{"compound": "Gd5O10S2Br3", "space_group": "C2/m", "method": "ML-r2SCAN and HSE06", "electronic dielectric constant": 3.66}
{"compound": "ZrO2", "space_group": "P21/c", "system": "Hf on Zr's site", "method": "an ML model of the study of a defect (r2SCAN, against HSE06's band edges, with one trapped carrier's self-interaction removed)", "remark": "further charges may be stable", "ΔHf of the defect at EF = E_VBM + Eg/2 in its most favorable growth limit [eV]": -0.09}